This document contains no calculations or measurements, only machine-learned estimates of what each named method would give. Some random noise has been added.

Our estimated hybrid DFT (HSE06) estimate of the pair binding energy (> 0 is attractive) for neutral defects for the F-In pair (F_O–In_Sn) in tetragonal tin monoxide is 0.8 eV.
For a defect pair of an interstitial chlorine atom and an interstitial zirconium atom in fluorite calcium fluoride, the estimated hybrid DFT (HSE06) binding energy (positive if they attract) (between neutral defects) is about 8.3 eV.
We report the estimated hybrid DFT (HSE06) binding energy (positive if they attract) (between neutral defects) for a nearest-neighbor Va_Sc–Cᵢ pair in C-type scandium sesquioxide as 7.0 eV.
The binding energy (positive if they attract) (between neutral defects) that estimated hybrid DFT (HSE06) assigns to nickel at an interstitial site adjacent to hydrogen at an interstitial site (Ni(i)–H(i)) in 2H-WS2 is 0.8 eV.
As for a nearest-neighbor Sc_Hf–Au_i pair in HfZrO4 (Pc, ordered alloy), the binding energy (positive if they attract) (between neutral defects) with estimated hybrid DFT (HSE06) comes out at about 1.9 eV.
At the estimated hybrid DFT (HSE06) level, the binding energy (energy released on pairing) for neutral pair from neutral constituents for a Sc-on-Cd substitution neighboring a Li-on-Cd substitution in zinc-blende cadmium telluride (F4̄3m, cubic) is about 1.9 eV.
For reference, the estimated hybrid DFT (HSE06) binding energy of the complex (neutral pair from neutral constituents, positive means attraction) for a pair made of substitutional nitrogen on the carbon site and substitutional scandium on the silicon site in 3C-silicon carbide (F-43m, cubic) is about 3.4 eV.
Estimated hybrid DFT (HSE06) predicts the binding energy (positive if they attract) (between neutral defects) for Bi on O's site next to Bi on O's site in cubic Y2O3 (Ia-3) to be about 1.56 eV.
The estimated hybrid DFT (HSE06) data give the complex binding energy (neutral defects, positive = bound) for Bi on O's site next to Se on O's site in HfZrO4 (Pc, an ordered alloy) as 1.85 eV.
For interstitial chlorine neighboring the sulfur vacancy in 2H-tungsten disulphide (P6$_{3}$/mmc), the E$_{b}$ (neutral defects, energy released on pairing) expected from estimated hybrid DFT (HSE06) is 4.1 eV.
We report the estimated hybrid DFT (HSE06) binding energy of the complex (positive if bound) for neutral defects for Fe on Al's site next to Se on O's site in α-Al2O3 (R-3c) as 1.2 eV.
Property: pair binding energy for neutral defects (energy cost of separating the pair); system: Sb on O's site next to interstitial Na in theta-Al2O3 (C2/m); estimated hybrid DFT (HSE06) value: about 3.0 eV.
